Estimated by a model fitted to DFT

Compound & Symmetry & Case & Theory & Remark & Result \\
\hline
germanium & - & Te_Ge-W_Ge pair & estimated HSE06 & shallow levels aren't counted & ε(+1/0) − E_V 0.74 eV \\
diamond cubic Si & - & Pt at a Si site paired with interstitial Cr & surrogate HSE06 & shallow levels aren't counted & thermodynamic +1/0 level above the valence band 0.36 eV \\
3C-SiC & F-43m & Ge replacing a Si atom beside Be on the Si site & surrogate HSE06 & shallow levels aren't counted & transition level above valence band (-1/-2) 1.29 eV \\
HfO2 & Pca21 & Se at a site normally held by O adjacent to the O_i defect & surrogate HSE06 & shallow levels aren't counted & +5/+4 level, VBM-referenced 0.15 eV \\
SiGe, ordered as zinc blende (the real alloy is random) & - & Co_Ge-H_i complex & ML-estimated HSE06 & shallow levels aren't counted & ε(0/-1) − E_V 0.83 eV \\
2H-MoS2 & - & nearest-neighbour pair of La occupying one Mo site and Zr substituting for Mo & ML-predicted HSE06 & shallow levels aren't counted & position of the 0/-1 level above the VBM 0.11 eV \\
β-Ga2O3 & - & nearest-neighbor pair of an extra, interstitial carbon atom and copper at a gallium site & estimated HSE06 & shallow levels aren't counted & thermodynamic charge transition level (0/-1) from the valence band 3.48 eV \\
corundum (Al2O3) & - & Hf-on-Al substitution in the first coordination shell of Li on the Al sublattice & surrogate HSE06 & shallow levels aren't counted & transition level for +1/0 relative to the VBM 0.86 eV \\
rutile SnO2 & - & F on O's site next to Mg on Sn's site & surrogate HSE06 & shallow levels aren't counted & ε(+1/0) − E_V 0.63 eV \\
rutile GeO2 & - & C on O's site next to Sb on Ge's site & ML-predicted HSE06 & shallow levels aren't counted & +7/+5 thermodynamic level (from VBM) 0.13 eV \\
2H-WS2 & P63/mmc & Ga replacing a W atom next to P on the S site & ML-HSE06 & shallow levels aren't counted & transition level above valence band (-2/-3) 1.17 eV \\
wurtzite GaN & P63mc & first-neighbour pair formed by a single Mn interstitial and the Mn_i defect & ML-predicted HSE06 & shallow levels aren't counted & +4/+3 level relative to the VBM 0.73 eV \\